La4ZrSc4BPd3 (space group Fmm2, no. 42); ML-r2SCAN; shear modulus G: 20.0 GPa